Predictions of a model fitted to DFT

Calculations on cubic Ge3 Hf3 Te4 [I4̄3d] with ML-r²SCAN yield a static dielectric constant of 34.8.
Calculations on C5H11F3N2 [P-1] with ML-r2SCAN and r2SCAN+rVV10 yield a static dielectric constant of 3.67.
Calculations on rhombohedral C1 O7 Ta2 [R3̄] with ML-r²SCAN yield a static dielectric constant of 33.1.
With ML-r²SCAN, we obtain for tetragonal Hg4 O4 Si1 [P4̄2₁c] a static dielectric constant of 12.3.
With ML-r2SCANh, we obtain for tetragonal Al1 Ca1 S3 Sb1 Zn2 [P4̄2₁m] a static dielectric constant of 12.6.
Calculations on Mg2ScRh3S8 [R-3m] with ML-r2SCAN and HSE06 yield a static dielectric constant of 11.0.
With ML-r2SCAN and r2SCAN+rVV10, we obtain for BiSF10 [I4/mmm] a static dielectric constant of 6.31.
Calculations on monoclinic B2 Na2 O10 Sc2 Te1 [P2₁/c] with ML-r²SCAN yield a static dielectric constant of 10.3.
With ML-r2SCAN and r2SCAN+rVV10, we obtain for orthorhombic Ag1 Cs2 S4 Ta1 [Fddd] a static dielectric constant of 6.29.
Calculations on monoclinic Ba4 Mo1 O12 Sb1 Y2 [P2₁/c] with ML-r2SCAN+U and HSE06 yield a static dielectric constant of 29.0.
With ML-r2SCAN+rVV10 and PBEsol+U, we obtain for BaGdAgSe2S [Cmcm] a static dielectric constant of 15.8.
Calculations on Rb3GaO3 [C2/m] with ML-r²SCAN yield a static dielectric constant of 9.0.
With ML-r2SCAN and HSE06, we obtain for monoclinic Li2 N2 Sn1 [Pm] a static dielectric constant of 12.1.
Calculations on rhombohedral Bi1 Cl6 Lu1 [R3̄] with ML-r2SCAN and r2SCAN+rVV10 yield a static dielectric constant of 8.4.
Calculations on monoclinic Mg1 O8 V4 [C2] with ML-r2SCAN+U and HSE06 yield a static dielectric constant of 13.7.
Calculations on monoclinic Ge6 Mo3 N1 O23 P1 Sr1 [P2₁/m] with ML-r²SCAN yield a static dielectric constant of 10.2.
Calculations on monoclinic Cu1 Ni1 O2 [C2/m] with ML-r2SCAN+U and HSE06 yield a static dielectric constant of 10.2.
With ML-r²SCAN, we obtain for ZnP2Cl [P21/c] a static dielectric constant of 8.3.
Calculations on trigonal Ag2 Li2 O35 S6 V6 [P3m1] with ML-r²SCAN yield a static dielectric constant of 16.4.
Calculations on Ca2Bi2O7 [Imma] with ML-r²SCAN yield a static dielectric constant of 20.6.
Calculations on triclinic O6 Pb1 Ti1 W1 [P1̄] with ML-r2SCANh yield a static dielectric constant of 36.7.
With ML-r2SCAN and r2SCAN+rVV10, we obtain for tetragonal Hg2 Sn1 Sr1 Te4 [I4̄] a static dielectric constant of 25.5.
With ML-r²SCAN, we obtain for RbZnVO4 [P21] a static dielectric constant of 7.4.
With ML-r2SCAN and r2SCAN+rVV10, we obtain for triclinic Na1 S5 Se3 Sn6 Tl1 [P1̄] a static dielectric constant of 36.6.